Estimated by a model fitted to DFT

formula, symmetry, case, method, remark, result
wurtzite AlN, -, nearest-neighbor pair of a Be atom at an interstitial site and As in place of one N atom, surrogate HSE06, -, binding energy of the pair in charge state 0 0.46 eV
Si3N4, -, "Zn(i) carrying total charge +2, β-phase", estimated r2SCAN, -, migration energy 0.03 eV
rutile SnO2, -, Ge on Sn's site next to Ge on Sn's site, estimated HSE06, -, complex binding energy with E_F at the valence band's top -0.16 eV
monoclinic ZrO2, P21/c, "Ge on Zr's site next to interstitial vanadium (V, which isn't a vacancy)", surrogate HSE06, -, E_bind (positive if bound) for Fermi energy at the conduction band edge 0.32 eV
zinc-blende ZnTe, -, As_int in charge state +1, ML-r2SCAN, -, migration barrier 0.51 eV
HfO2, Pca21, Mo on the Hf sublattice paired with the K interstitial at nearest-neighbour distance, ML-predicted HSE06, shallow levels aren't counted, CBM-referenced depth of ε(+2/+1) 3.02 eV
silicon, -, Ag_Si-Si_i pair, ML-predicted HSE06, -, binding energy (positive if they attract) (Fermi level at the valence band's top) 2.28 eV
β-Ga2O3, -, nearest-neighbor pair of substitutional Y on the Ga sublattice and an In_Ga substitution, ML-HSE06, -, binding energy associated with In_Ga(0) + Y_Ga(0) → In_Ga–Y_Ga(0) -0.02 eV